Learned estimates of DFT results for real and hypothetical materials (not simulated directly)

Crystal	Symmetry	Case	Functional	Result
Zn₂GeS₄	R3̄	T/K = 300	ML-r2SCAN	isotope-pure lattice thermal conductivity (LTC) 6.8 W/m·K
Sn₂InF₆	Cc	-	ML-r2SCAN	conduction-band effective mass 1.42 mₑ